# Values estimated by a neural network for possibly hypothetical materials

crystal, functional, remark, result
Bi0.5La0.5InO3/BiGaO3 heterojunction on a (001) SrHf0.25Sn0.75O3 substrate, an ML model of a dielectric-dependent hybrid with spin–orbit coupling, this method failed a lab check, conduction-band offset (BiGaO3 minus La0.5Bi0.5InO3) -0.77 eV
PbGe0.25Hf0.75O3/LaScO3 heterojunction on a (001) KTaO3 substrate, an ML model of a dielectric-dependent hybrid with spin–orbit coupling, this method failed a lab check, conduction-band offset (LaScO3 minus PbHf0.75Ge0.25O3) 2.41 eV
β-In0.5Al1.5O3/β-AlGa0.5In0.5O3 heterojunction on a (−201) β-Al0.5In0.25Ga1.25O3 substrate, an ML model of a dielectric-dependent hybrid with spin–orbit coupling, this method failed a lab check, conduction-band offset (β-AlIn0.5Ga0.5O3 minus β-Al1.5In0.5O3) -0.69 eV
β-Al1.25In0.25Ga0.5O3/β-Al0.5Ga1.5O3 on β-In0.25Ga1.75O3(010), an ML model of a dielectric-dependent hybrid with spin–orbit coupling, this method failed a lab check, conduction-band offset (β-Al0.5Ga1.5O3 minus β-Al1.25In0.25Ga0.5O3) -0.29 eV
β-Ga1.25Al0.75O3/β-AlGaO3 heterojunction on a (010) β-Al0.5Ga1.5O3 substrate, an ML model of a dielectric-dependent hybrid with spin–orbit coupling, this method failed a lab check, conduction-band offset (β-AlGaO3 minus β-Al0.75Ga1.25O3) 0.32 eV
Ca0.5Sr0.5HfO3/AgTaO3 heterojunction on a (001) SrTiO3 substrate, an ML model of a dielectric-dependent hybrid with spin–orbit coupling, this method failed a lab check, conduction-band offset (AgTaO3 minus Sr0.5Ca0.5HfO3) -2.27 eV
β-Al0.5In0.5GaO3/β-Al1.5Ga0.5O3 on β-Al0.5Ga1.5O3(010), an ML model of a dielectric-dependent hybrid with spin–orbit coupling, this method failed a lab check, conduction-band offset (β-Al1.5Ga0.5O3 minus β-Al0.5In0.5GaO3) 1.69 eV
SrTi0.5Sn0.5O3/PbTiO3 heterojunction on a (001) SrTiO3 substrate, an ML model of a dielectric-dependent hybrid with spin–orbit coupling, this method failed a lab check, conduction-band offset (PbTiO3 minus SrSn0.5Ti0.5O3) -1.44 eV
Sr0.5Ca0.5Hf0.25Sn0.75O3/KNbO3 heterojunction on a (001) SrHfO3 substrate, an ML model of a dielectric-dependent hybrid with spin–orbit coupling, this method failed a lab check, conduction-band offset (KNbO3 minus Sr0.5Ca0.5Hf0.25Sn0.75O3) -1.59 eV
Ba0.5Sr0.5Hf0.5Sn0.5O3/PbZr0.5Hf0.5O3 on Ba0.5Pb0.5Sn0.5Ti0.5O3(001), an ML model of a dielectric-dependent hybrid with spin–orbit coupling, this method failed a lab check, conduction-band offset (PbZr0.5Hf0.5O3 minus Ba0.5Sr0.5Hf0.5Sn0.5O3) -2.06 eV
AgNb0.75Ta0.25O3/LaY0.25Sc0.75O3 heterojunction on a (001) KSbO3 substrate, an ML model of a dielectric-dependent hybrid with spin–orbit coupling, this method failed a lab check, conduction-band offset (LaSc0.75Y0.25O3 minus AgTa0.25Nb0.75O3) 3.12 eV
Sr0.5Ba0.5ZrO3/LaY0.25Lu0.75O3 heterojunction on a (001) BaSn0.5Ti0.5O3 substrate, an ML model of a dielectric-dependent hybrid with spin–orbit coupling, this method failed a lab check, conduction-band offset (LaLu0.75Y0.25O3 minus Ba0.5Sr0.5ZrO3) 1.88 eV
Ca0.5Pb0.5SnO3/KTaO3 on NdScO3(001), an ML model of a dielectric-dependent hybrid with spin–orbit coupling, this method failed a lab check, conduction-band offset (KTaO3 minus Ca0.5Pb0.5SnO3) -0.32 eV
PbSnO3/Y0.5Bi0.5Ga0.75Lu0.25O3 heterojunction on a (001) SrHf0.5Ti0.5O3 substrate, an ML model of a dielectric-dependent hybrid with spin–orbit coupling, this method failed a lab check, conduction-band offset (Y0.5Bi0.5Ga0.75Lu0.25O3 minus PbSnO3) 1.41 eV
NaSbO3/KNb0.75Ta0.25O3 heterojunction on a (001) KTaO3 substrate, an ML model of a dielectric-dependent hybrid with spin–orbit coupling, this method failed a lab check, conduction-band offset (KTa0.25Nb0.75O3 minus NaSbO3) 0.76 eV
LaGa0.5Sc0.5O3/AgNbO3 on SrTiO3(001), an ML model of a dielectric-dependent hybrid with spin–orbit coupling, this method failed a lab check, conduction-band offset (AgNbO3 minus LaGa0.5Sc0.5O3) -3.62 eV
BaTiO3/SrSn0.75Zr0.25O3 heterojunction on a (001) SrHfO3 substrate, an ML model of a dielectric-dependent hybrid with spin–orbit coupling, this method failed a lab check, conduction-band offset (SrZr0.25Sn0.75O3 minus BaTiO3) 1.26 eV
β-Ga1.25Al0.75O3/β-Al1.5In0.25Ga0.25O3 heterojunction on a (010) β-AlGaO3 substrate, an ML model of a dielectric-dependent hybrid with spin–orbit coupling, this method failed a lab check, conduction-band offset (β-Al1.5In0.25Ga0.25O3 minus β-Al0.75Ga1.25O3) 0.14 eV
SrSn0.5Hf0.5O3/Pb0.5Ba0.5TiO3 heterojunction on a (001) LaScO3 substrate, an ML model of a dielectric-dependent hybrid with spin–orbit coupling, this method failed a lab check, conduction-band offset (Ba0.5Pb0.5TiO3 minus SrHf0.5Sn0.5O3) -2.71 eV
BiScO3/BaZrO3 heterojunction on a (001) SrTiO3 substrate, an ML model of a dielectric-dependent hybrid with spin–orbit coupling, this method failed a lab check, conduction-band offset (BaZrO3 minus BiScO3) 0.44 eV
NaTaO3/LaScO3 on BiGa0.75Sc0.25O3(001), an ML model of a dielectric-dependent hybrid with spin–orbit coupling, this method failed a lab check, conduction-band offset (LaScO3 minus NaTaO3) 2.16 eV
PbTiO3/SrTi0.75Sn0.25O3 heterojunction on a (001) LaAlO3 substrate, an ML model of a dielectric-dependent hybrid with spin–orbit coupling, this method failed a lab check, conduction-band offset (SrSn0.25Ti0.75O3 minus PbTiO3) 0.18 eV
SrGeO3/CaHfO3 heterojunction on a (001) SrTiO3 substrate, an ML model of a dielectric-dependent hybrid with spin–orbit coupling, this method failed a lab check, conduction-band offset (CaHfO3 minus SrGeO3) 3.95 eV
KNb0.75Ta0.25O3/Sr0.5Ba0.5TiO3 heterojunction on a (001) SrTiO3 substrate, an ML model of a dielectric-dependent hybrid with spin–orbit coupling, this method failed a lab check, conduction-band offset (Ba0.5Sr0.5TiO3 minus KTa0.25Nb0.75O3) 0.56 eV
Ca0.5Sr0.5HfO3/LaLu0.75Al0.25O3 heterojunction on a (001) Ba0.5Pb0.5TiO3 substrate, an ML model of a dielectric-dependent hybrid with spin–orbit coupling, this method failed a lab check, conduction-band offset (LaAl0.25Lu0.75O3 minus Sr0.5Ca0.5HfO3) 0.89 eV
Ag0.5Na0.5NbO3/Na0.5K0.5SbO3 heterojunction on a (001) AgTa0.25Sb0.75O3 substrate, an ML model of a dielectric-dependent hybrid with spin–orbit coupling, this method failed a lab check, conduction-band offset (K0.5Na0.5SbO3 minus Na0.5Ag0.5NbO3) -1.37 eV
SrHfO3/BaTi0.25Hf0.75O3 heterojunction on a (001) PbSnO3 substrate, an ML model of a dielectric-dependent hybrid with spin–orbit coupling, this method failed a lab check, conduction-band offset (BaHf0.75Ti0.25O3 minus SrHfO3) -1.70 eV
SrZr0.5Ti0.5O3/CaSnO3 on BiAl0.75Lu0.25O3(001), an ML model of a dielectric-dependent hybrid with spin–orbit coupling, this method failed a lab check, conduction-band offset (CaSnO3 minus SrZr0.5Ti0.5O3) -0.04 eV
β-Al0.5In0.25Ga1.25O3/β-Al1.25In0.25Ga0.5O3 heterojunction on a (−201) β-Al1.5Ga0.5O3 substrate, an ML model of a dielectric-dependent hybrid with spin–orbit coupling, this method failed a lab check, conduction-band offset (β-Al1.25In0.25Ga0.5O3 minus β-Al0.5In0.25Ga1.25O3) 0.54 eV
Pb0.5Ba0.5TiO3/NaNbO3 heterojunction on a (001) SrTiO3 substrate, an ML model of a dielectric-dependent hybrid with spin–orbit coupling, this method failed a lab check, conduction-band offset (NaNbO3 minus Ba0.5Pb0.5TiO3) -0.15 eV
β-Al1.5In0.5O3/β-Al1.25Ga0.75O3 on β-In0.25Ga1.75O3(−201), an ML model of a dielectric-dependent hybrid with spin–orbit coupling, this method failed a lab check, conduction-band offset (β-Al1.25Ga0.75O3 minus β-Al1.5In0.5O3) -0.06 eV
β-Ga1.25Al0.75O3/β-Ga0.5Al1.5O3 heterojunction on a (010) β-Al0.75In0.25GaO3 substrate, an ML model of a dielectric-dependent hybrid with spin–orbit coupling, this method failed a lab check, conduction-band offset (β-Al1.5Ga0.5O3 minus β-Al0.75Ga1.25O3) 0.69 eV